Compound  Theory  Remark  Schottky barrier to the conduction band [eV]
SnSe2 monolayer contacted by TiN (100)  ML-r2SCAN+rVV10 with HSE06 band edges  this method failed a lab check  0.01
BiOCl monolayer contacted by ZrSiS  ML-r2SCAN+rVV10 with HSE06 band edges  this method failed a lab check  0.16